Machine-learning estimates, not calculations

zinc chromite (100)/PtGeSe(010) stack | ML-predicted r2SCAN+rVV10 | separation work: 1.26 J/m2
nickel monoaluminide (111)/indium phosphide (111)B stack | ML-predicted r2SCAN+rVV10 (remark: this method failed a lab check: work of separation) | separation work: 2.69 J/m2
tantalum carbide (100)/Co2FeAl(100) stack | ML-predicted r2SCAN+rVV10 | separation work: 3.16 J/m2
Fm-3m Ag(100) on P4/nmm LaSF(001) | ML-predicted r2SCAN+rVV10 (remark: this method failed a lab check: work of separation) | separation work: 0.91 J/m2
ScPd3(100)/lithium iodide (100) stack | ML-predicted r2SCAN+rVV10 (remark: this method failed a lab check: work of separation) | separation work: 0.85 J/m2
P3121 IrGe4(10-10) on Fm-3m CaS(100) | ML-predicted r2SCAN+rVV10 (remark: this method failed a lab check: work of separation) | separation work: 0.69 J/m2
tantalum disilicide (10-10)/yttrium platinum antimonide (110) stack | ML-predicted r2SCAN+rVV10 (remark: this method failed a lab check: work of separation) | separation work: 2.78 J/m2
hafnium dihydride (101)/copper(110) stack | ML-predicted r2SCAN+rVV10 | separation work: 2.57 J/m2
P63/mcm Ti5Si3(0001) on P21/m Ir4Si5(100) | ML-predicted r2SCAN+rVV10 | separation work: 3.97 J/m2
Nb3S4(11-20)/cadmium cyanamide (01-12) stack | ML-predicted r2SCAN+rVV10 (remark: this method failed a lab check: work of separation) | separation work: 0.71 J/m2
Zr5Te6(11-20)/HoHg(110) stack | ML-predicted r2SCAN+rVV10 | separation work: 1.73 J/m2
yttrium monosilicide (010)/VTc(111) stack | ML-predicted r2SCAN+rVV10 | separation work: 3.19 J/m2
lanthanum monotelluride (100)/potassium chloride (100) stack | ML-predicted r2SCAN+rVV10 (remark: this method failed a lab check: work of separation) | separation work: 0.49 J/m2
Fd-3m LaPt2(110) on P6422 TaSi2(10-10) | ML-predicted r2SCAN+rVV10 | separation work: 2.89 J/m2
tantalum disulfide (0001)/nickel(110) stack | ML-predicted r2SCAN+rVV10 | separation work: 2.18 J/m2
barium molybdate (001)/hexagonal zinc sulfide (10-10) stack | ML-predicted r2SCAN+rVV10 | separation work: 0.57 J/m2
Ir2Si(001)/KDyS2(0001) stack | ML-predicted r2SCAN+rVV10 (remark: this method failed a lab check: work of separation) | separation work: 0.46 J/m2
P6/mmm LaCu2(0001) on P63/mmc LaSeF(10-12) | ML-predicted r2SCAN+rVV10 (remark: this method failed a lab check: work of separation) | separation work: 1.26 J/m2
lithium bromide (100)/protactinium oxytribromide (10-1) stack | ML-predicted r2SCAN+rVV10 | separation work: 0.17 J/m2
Pm-3m LaSn3(100) on P-6m2 WC(10-10) | ML-predicted r2SCAN+rVV10 | separation work: 2.6 J/m2
P4/nmm LiOH(001) on Ibam Ba2ZnSb2(010) | ML-predicted r2SCAN+rVV10 | separation work: 0.55 J/m2
Pnma MoO3(100) on Pnnm InS(100) | ML-predicted r2SCAN+rVV10 | separation work: 0.25 J/m2
nickel(001) in contact with tantalum disilicide (10−11) | ML-predicted r2SCAN+rVV10 (remark: this method has passed no lab check, and failed one on pairs that react) | ideal work of separation (W_sep): 4.68 J/m2
Fm-3m Rb2O(110) on Pnma LaInO3(100) | ML-predicted r2SCAN+rVV10 | separation work: 1.17 J/m2
cerium(111) in contact with TiAl-terminated Ti3AlC(001) | ML-predicted r2SCAN+rVV10 (remark: this method has passed no lab check, and failed one on pairs that react) | ideal work of separation (W_sep): 2.56 J/m2
P4/mmm NbIr(110) on Pm-3m CsAu(110) | ML-predicted r2SCAN+rVV10 (remark: this method failed a lab check: work of separation) | separation work: 1.48 J/m2
dimolybdenum boride (001)/tantalum(110) stack | ML-predicted r2SCAN+rVV10 | separation work: 5.7 J/m2
TaRuSb(100)/cubic lead titanate (100) stack | ML-predicted r2SCAN+rVV10 | separation work: 1.71 J/m2
Y3Ge5(001)/LiAlSi(100) stack | ML-predicted r2SCAN+rVV10 (remark: this method failed a lab check: work of separation) | separation work: 2.06 J/m2
CuZn(110) in contact with Mo-terminated trimolybdenum silicide (001) | ML-predicted r2SCAN+rVV10 (remark: this method has passed no lab check, and failed one on pairs that react) | ideal work of separation (W_sep): 3.09 J/m2
Pmc21 InGaN2(010) [wurtzite (10-10)] on Pnma LaRhO3(110) | ML-predicted r2SCAN+rVV10 | separation work: 2.06 J/m2
silver subfluoride (10-10)/Ti3AlC(110) stack | ML-predicted r2SCAN+rVV10 | separation work: 4.08 J/m2